Surrogate-model predictions

hexagonal Ho(10-11) on top of hexagonal Cr2AlC(0001) was studied in estimated r2SCAN+rVV10, where its work of separation equals 3.5 J/m².

tetragonal TiAl3(101) on top of hexagonal La10Si8O3(10-10) was studied in estimated r2SCAN+rVV10, where its work of separation equals 2.2 J/m².

CrB-type TaB(111) on top of hexagonal Nb3Te4(10-10) was studied in estimated r2SCAN+rVV10, where its work of separation equals 2 J/m².

rhombohedral LiPb(11-20) on top of cubic Sr3SnO(100) was studied in estimated r2SCAN+rVV10, where its work of separation equals 1.2 J/m².

Pnma MoO3(100) on P21/c LaTaO4(100) was studied in estimated r2SCAN+rVV10, where its work of separation equals 0.6 J/m².

Within estimated r2SCAN+rVV10, chalcopyrite AgGaTe2(110) on top of tetragonal Ba2PbO4(110) is found to have a work of separation of 0.8 J/m².

Within estimated r2SCAN+rVV10, orthorhombic Nb2C(100) on top of rhombohedral Zr3O(10-11) is found to have a work of separation of 4.6 J/m².

Within estimated r2SCAN+rVV10, orthorhombic SrNbO3(100) on top of half-Heusler YNiSb(110) (remark: this method failed a lab check: work of separation) is found to have a work of separation of 1.7 J/m².

Within estimated r2SCAN+rVV10, tetragonal AgLaOS(001) on top of cubic BaO(100) is found to have a work of separation of 1.5 J/m².

Within estimated r2SCAN+rVV10, tetragonal TaO2(100) on top of hexagonal Al5C3N(0001) (remark: this method failed a lab check: work of separation) is found to have a work of separation of 1.1 J/m².

hexagonal Re(10-11) on top of orthorhombic PtGe(001) was studied in estimated r2SCAN+rVV10, where its work of separation equals 3.7 J/m².

cubic Ca(110) on top of hexagonal Ni3N(0001) was studied in estimated r2SCAN+rVV10, where its work of separation equals 3.2 J/m².

Within estimated r2SCAN+rVV10, orthorhombic K2PtS2(011) on top of rock-salt LiH(100) is found to have a work of separation of 0.3 J/m².

a film of Rh(111) on V-terminated SrVO3(001) was studied in estimated r2SCAN+rVV10 (remark: this method has passed no lab check, and failed one on pairs that react), where its work of separation equals 1.8 J/m².

cubic CoGa(110) on top of monoclinic Ni3Sn4(100) was studied in estimated r2SCAN+rVV10, where its work of separation equals 2.8 J/m².

Within estimated r2SCAN+rVV10, orthorhombic BaPbO3(110) on top of trigonal BaMg2As2(0001) is found to have a work of separation of 1.5 J/m².